Estimates from a network trained on simulations

formula & symmetry & theory & remark & result \\
\hline
BeRhZn & I4/mmm & ML-r2SCAN & - & formation energy -0.49 eV per atom \\
pyrochlore gadolinium titanate (110) with a titanium dioxide (101) (I4$_1$/amd) overlayer & - & ML-r2SCAN+rVV10 & this method failed a lab check & work of separation 1.23 J/m2 \\
HfTi2N3 & Immm & ML-r2SCAN & - & electron-phonon resistivity at 300 K 22.7 μΩ cm \\
amorphous N78Ta17Ca5 oxide & - & ML-r2SCAN & a learned potential made the glass & ε$_s$ 9.3 \\